MgTe(11$\bar{2}$0) [P6$_3$mc]/Nb$_3$Pt(111) [Pm$\bar{3}$n] junction by ML-r²SCAN+rVV10 → shortest distance across 2.67 Å